Estimates for ideal, clean interfaces

| formula | method | remark | result |
|---|---|---|---|
| molybdenum phosphide (10-11)/niobium(100) stack | ML-estimated r²SCAN+rVV10 | - | ideal work of separation (W_sep) 4.29 J/m² |
| LiTl(100)/copper dialuminide (110) stack | ML-estimated r²SCAN+rVV10 | - | ideal work of separation (W_sep) 1.52 J/m² |
| titanium disilicide (010) (Cmcm)/Mo3Al2C(100) stack | ML-estimated r²SCAN+rVV10 | - | ideal work of separation (W_sep) 4.28 J/m² |
| I4/mcm Ta2Ni(101) on Pm-3m ScPt3(100) | ML-estimated r²SCAN+rVV10 | - | ideal work of separation (W_sep) 5.08 J/m² |
| NbPd3(112)/YGa2(0001) stack | ML-estimated r²SCAN+rVV10 | - | ideal work of separation (W_sep) 3.1 J/m² |
| cubic tantalum nitride (100)/SrCuAs(10-10) stack | ML-estimated r²SCAN+rVV10 | this method failed a lab check: work of separation | ideal work of separation (W_sep) 1.25 J/m² |
| ditantalum nitride (10-10)/dicalcium aluminate (010) stack | ML-estimated r²SCAN+rVV10 | this method failed a lab check: work of separation | ideal work of separation (W_sep) 2.28 J/m² |
| Im-3m Fe(110) on I41/amd YSi2(103) | ML-estimated r²SCAN+rVV10 | - | ideal work of separation (W_sep) 3.35 J/m² |
| Al5C3N(0001)/aluminum antimonide (111)B stack | ML-estimated r²SCAN+rVV10 | - | ideal work of separation (W_sep) 0.81 J/m² |
| ruthenium dioxide (110)/Mo3B2(100) stack | ML-estimated r²SCAN+rVV10 | - | ideal work of separation (W_sep) 4.32 J/m² |
| Pm-3m SrTl(110) on Pnnm PtO2(010) | ML-estimated r²SCAN+rVV10 | this method failed a lab check: work of separation | ideal work of separation (W_sep) 3.87 J/m² |
| P63/mmc Sr(10-10) on Fm-3m ThN(111) | ML-estimated r²SCAN+rVV10 | - | ideal work of separation (W_sep) 1.54 J/m² |
| Pm(0001)/zinc selenide (110) stack | ML-estimated r²SCAN+rVV10 | this method failed a lab check: work of separation | ideal work of separation (W_sep) 1.8 J/m² |
| R-3c LaCuO3(11-20) on P4/mmm FePt(101) | ML-estimated r²SCAN+rVV10 | - | ideal work of separation (W_sep) 2.46 J/m² |
| cobalt disilicide (110)/platinum(100) stack | ML-estimated r²SCAN+rVV10 | - | ideal work of separation (W_sep) 4.86 J/m² |
| TaNi2(110)/RbLuS2(10-14) stack | ML-estimated r²SCAN+rVV10 | this method failed a lab check: work of separation | ideal work of separation (W_sep) 1.29 J/m² |
| hafnium disulfide (0001)/ilmenite-type calcium stannate (01-12) stack | ML-estimated r²SCAN+rVV10 | - | ideal work of separation (W_sep) 0.4 J/m² |
| iron(110) in contact with tantalum pentoxide (100) (B-type pentoxide type) | ML-estimated r²SCAN+rVV10 | this method failed a lab check: a work of adhesion's change between two substrates | separation work 1.62 J/m² |
| Hf3Te2(001)/Pt6Si5(001) stack | ML-estimated r²SCAN+rVV10 | - | ideal work of separation (W_sep) 0.92 J/m² |
| potassium peroxide (110)/lithium telluride (110) stack | ML-estimated r²SCAN+rVV10 | - | ideal work of separation (W_sep) 0.93 J/m² |
| Ir(001) on IrO2(100) (rutile structure) | ML-estimated r²SCAN+rVV10 | this method has passed no lab check, and failed one on pairs that react | separation work 3.47 J/m² |
| hafnium dihydride (112)/ruthenium diboride (001) stack | ML-estimated r²SCAN+rVV10 | - | ideal work of separation (W_sep) 3.29 J/m² |
| Ca(001) on Ta-ended TaB2(0001) (aluminium diboride structure) | ML-estimated r²SCAN+rVV10 | this method has passed no lab check, and failed one on pairs that react | separation work 2.06 J/m² |
| LuMg(100)/aluminum nitride (10-10) stack | ML-estimated r²SCAN+rVV10 | this method failed a lab check: work of separation | ideal work of separation (W_sep) 2.48 J/m² |